Rough figures, taken from calculations and perturbed at random

crystal	system	method	(1+/1-) CTL above the VBM [eV]
gallium monoarsenide (GaAs)	indium–oxygen defect pair (InGa–OAs)	approximate HSE06 hybrid DFT	1.06